## Sc₂AcP₆ in P2₁/c
ML-r2SCAN results
modulus of rigidity (G): 45 GPa

## Al₃LaTe₆ in P4/ncc
ML-r²SCAN+rVV10 results
effective mass of holes: 0.8 m₀

## tetragonal Si₃Ge (112) [diamond structure (110)] on a cubic Mg₃NF₃ (100) substrate
ML-r²SCAN+rVV10 with HSE06 band edges results
valence-band offset (Si₃Ge minus Mg₃NF₃): 2.9 eV

## LaV3Ni2Te6 in P6/mmm
ML-r2SCAN results
modulus of rigidity (G): 38 GPa